Approximate values: calculated results with some random noise added.

Estimated migration barrier (within the (0 0 1) plane) for migration of the Fe interstitial in hexagonal boron nitride (P63/mmc, #194, q = +1, unpaired electrons: 3) (approximate r²SCAN): 0.72 eV.
Note on GeSb2Te4(0001) deposited on RbAlF4(001): conduction offset (film less substrate) with approximate r2SCAN+rVV10 with HSE06 band edges is about -6.21 eV.
Here the binding energy (positive if they attract) (between neutral defects) for Sc on Si's site next to a vacancy of Si in 4H-SiC (P63mc) (remark: Sc_Si–v_Si(0) can rearrange into a lower defect; the host may rearrange around Sc_Si–v_Si(0); Sc_Si–v_Si can rearrange into a lower defect; v_Si can rearrange into a lower defect) is given by approximate HSE as 1.09 eV.
We consider the S-C pair (S_Si–C_Si) in diamond cubic elemental silicon, for which the approximate HSE transition level below conduction band (+1/0) is about 1.0 eV.
The binding energy (positive if they attract) (between neutral defects) for the O-B pair (O_i–B_Si) in 4H-carborundum (remark: B_Si–O_i can rearrange into a lower defect), according to approximate HSE, is about 1.37 eV.
Using approximate HSE, we find that the binding energy (positive if they attract) (between neutral defects) for the Mg-La pair (Mg_Ti–La_Sr) in tetragonal strontium titanium oxide (remark: sensitive to the host's soft mode; the perfect host can distort, which the reference lacks; the host may rearrange around Mg_Ti(0)) is 2.2 eV.
